Output of a DFT surrogate (not first-principles results):

When MoSi6Sn (P4/mmm) is calculated with ML-r2SCAN, the Debye temperature θ_D is 512 K.
When NiFeNbAs (Fmmm) is calculated with ML-r2SCAN, the Debye temperature θ_D is 408 K.
When K2ZnScS4H (P-1) is calculated with ML-r2SCAN, the Debye temperature θ_D is 286 K.
When AuPdCeSi2 (I-4m2) is calculated with ML-r2SCAN, the Debye temperature θ_D is 321 K.
When TaCaCo2P4 (P-1) is calculated with ML-r2SCAN, the Debye temperature θ_D is 444 K.
We ran ML-r2SCAN+U on NH4CoPO4·H2O (Pmn2_1) and found that its Debye temperature θ_D is 504 K.
When In7Si22C21N9 (Pm) is calculated with ML-r2SCAN, the Debye temperature θ_D is 789 K.
We ran ML-r2SCAN on Nb4Al2CN (P-3m1) and found that its Debye temperature θ_D is 576 K.
When Ni4CuGa12Y2C3 (I-4m2) is calculated with ML-r2SCAN, the Debye temperature θ_D is 427 K.
When ordered RbGa0.5Al1.5 (P6_3/mmc) is calculated with ML-r2SCAN, the Debye temperature θ_D is 259 K.
When Ti4Al2Si5 (P2/m) is calculated with ML-r2SCAN, the Debye temperature θ_D is 687 K.
When TiPdRuY (Amm2) is calculated with ML-r2SCAN, the Debye temperature θ_D is 292 K.
When Zr4Co4Si7 (I4/mmm) is calculated with ML-r2SCAN, the Debye temperature θ_D is 616 K.
When La3PO3 (R-3) is calculated with ML-r2SCAN, the Debye temperature θ_D is 306 K.
We ran ML-r2SCAN on Pt3Cu3Zn4Al4 (P6_3mc) and found that its Debye temperature θ_D is 315 K.
We ran ML-r2SCAN on Ga2Ni3Mg (P-3m1) and found that its Debye temperature θ_D is 381 K.